Estimated by a model fitted to DFT

estimated HSE06 gives substitutional nitrogen on the oxygen sublattice beside arsenic substituting for hafnium in m-HfO2 a E_B (neutral) of 3.13 eV.

ML-estimated r2SCAN gives Si-site W with an adjacent Si vacancy [0] in SiC [P63mc] (4H) a migration energy of 5.13 eV.

ML-predicted HSE06 predicts that Mg on Ga's site next to a vacancy of In in In0.5Ga0.5As, with In and Ga in alternate (001) planes (the real alloy is mostly random) has a binding energy of the pair in charge state 0 of 0.95 eV.

ML-HSE06 predicts that S substituting for O paired with Sr replacing a Zr atom in baddeleyite (ZrO2) has a pair binding energy (S_O(+2) + Sr_Zr(-2) → S_O–Sr_Zr(0)) of 1.45 eV.

estimated HSE06 predicts that Mg on Ge's site next to Zn on Ge's site in quartz-type GeO2 has a binding energy for Mg_Ge(+1) + Zn_Ge(0) → Mg_Ge–Zn_Ge(+1) of 2.09 eV.

ML-HSE06 gives a single Ta atom replacing Ga adjacent to Hf occupying one Ga site in β-Ga2O3 [C2/m] (remark: shallow levels aren't counted) a position of the +2/+1 level above the VBM of 3.41 eV.

surrogate HSE06 predicts that a complex of C in place of one O atom and Fe on the Zn site in wurtzite ZnO has a binding energy when E_F lies at the conduction band's bottom of 0.76 eV.

estimated HSE06 predicts that the Cl_i-Cr_i complex in zinc-blende GaSb has a binding energy (positive if they attract) (Fermi level at the conduction band's bottom) of 0.47 eV.

ML-predicted HSE06 gives the Sn-on-Si substitution in the first coordination shell of P on the Si sublattice in β-Si3N4 (remark: shallow levels aren't counted) an energy of the -1/-3 transition above the valence band top of 4.81 eV.

surrogate HSE06 gives Zr on La's site next to interstitial N in rhombohedral LaAlO3 a reaction energy gain for Zr_La(+1) + N_i(+1) → Zr_La–N_i(+2) of 0.55 eV.

ML-HSE06 gives the Al_Si-Ba_Si pair in α-quartz SiO2 (remark: shallow levels aren't counted) a thermodynamic charge transition level (+2/+1) from the valence band of 0.22 eV.

estimated HSE06 predicts that the nearest-neighbour pair of Al substituting for Ga and Si on the As sublattice in ZB GaAs has a defect-pair binding energy for Al_Ga(0) + Si_As(-1) + h⁺ → Al_Ga–Si_As(0) of -0.09 eV.

ML-HSE06 gives the Mo_Sn-Ta_Sn pair in rutile SnO2 a binding energy in the neutral charge state of 0.21 eV.

estimated HSE06 predicts that the Hf_B-H_i complex in h-BN [P63/mmc] (remark: shallow levels aren't counted) has an energy of the +2/0 transition above the valence band top of 1.68 eV.

estimated r2SCAN predicts that mobile interstitial Sr in charge state +2 in GaN [P63mc] (wurtzite) has an activation energy for migration of 1.16 eV.

estimated HSE06 gives the Hf_Zn-W_Ga pair in InGaZnO4 [P2/m] (an ordered alloy) a binding energy of the pair in charge state +2 of -0.3 eV.

ML-predicted HSE06 gives aluminum replacing a germanium atom paired with zinc at a germanium site in diamond-cubic Ge [Fd-3m] (remark: shallow levels aren't counted) a -2/-3 level, VBM-referenced of 0.52 eV.

ML-HSE06 predicts that a nearest-neighbor pair of a potassium atom at an interstitial site and zinc at an yttrium site in bixbyite Y2O3 (remark: shallow levels aren't counted) has a E(+1/0) − E_VBM of 0.82 eV.

ML-HSE06 predicts that the interstitial S atom, q = +1 in C [Fd-3m] (diamond-cubic) has a hopping barrier for long-range diffusion of 2.27 eV.

ML-r2SCAN predicts that Cr interstitial [+3] in zinc-blende ZnSe has an activation energy for migration of 1.07 eV.

surrogate HSE06 gives Al on In's site next to S on P's site in ZB InP a binding energy, neutral complex from neutral partners of -0.06 eV.

ML-HSE06 predicts that C on O's site next to Ti on Si's site in zircon (ZrSiO4) (remark: shallow levels aren't counted) has a +2/+1 level relative to the VBM of 2.99 eV.

ML-estimated r2SCAN predicts that interstitial Pt with charge +2 in SnO [P4/nmm] (tetragonal) has a rate-limiting migration barrier of 1.14 eV.

surrogate HSE06 predicts that Li on the Al sublattice adjacent to one O atom in an interstitial position in corundum (Al2O3) has a binding energy for E_F pinned at mid-gap of 0.63 eV.

ML-predicted r2SCAN predicts that vacancy-mediated Re diffusion in ZrN [Fm-3m] (rock-salt, on N's site, paired with a vacancy of N) has a migration barrier of 4.02 eV.

estimated r2SCAN meta-GGA gives interstitial vanadium diffusion in aluminum arsenide (q = 0) a migration barrier of 1.61 eV.

estimated HSE06 gives interstitial H immediately neighbouring Re occupying one Hf site in hafnon (HfSiO4) (remark: shallow levels aren't counted) a transition level above valence band (-1/-2) of 5.71 eV.

estimated HSE06 gives Ga on the Be site next to an extra, interstitial Ni atom in wurtzite BeO [P63mc] (remark: shallow levels aren't counted) a transition level for -1/-3 relative to the VBM of 8.68 eV.

ML-HSE06 gives the Hf_W substitutional defect paired with the K_i defect at nearest-neighbour distance in bulk 2H-WS2 a pair binding energy for a Fermi level at mid-gap of 0.98 eV.

estimated HSE06 predicts that a complex of a cobalt interstitial and an extra, interstitial oxygen atom in c-In2O3 has a binding energy of the pair in charge state +3 of 0.07 eV.

estimated HSE06 gives a single Sr atom replacing Mg immediately neighbouring one B atom in place of a host Mg atom in rock-salt MgO a pair binding energy at total charge -2 of 0.72 eV.

ML-HSE06 gives the Si_Ce-Ti_Ce complex in fluorite CeO2 a binding energy associated with Si_Ce(+1) + Ti_Ce(+2) → Si_Ce–Ti_Ce(+3) of 0.51 eV.